Surrogate-model predictions

monoclinic HfO2, single N interstitial in the first coordination shell of Lu substituting for Hf
functional: ML-predicted HSE06
remark: shallow levels aren't counted
ε(+2/+1) above the valence band maximum: 1.25 eV